Properties predicted by machine learning for materials that may not exist (not simulated directly):

When Inᵢ diffusion in diindium tritelluride (space group I4₁md) (ion charge: 2, path: the easiest) is calculated with ML-r2SCAN on a learned potential's paths, the E_mig is 0.61 eV.
When Agᵢ diffusion in intermetallic Zr₆Pt₇Ag₁₆ (space group Fm3̄m) (path: the easiest) is calculated with ML-r2SCAN on a learned potential's paths, the E_mig is 0.57 eV.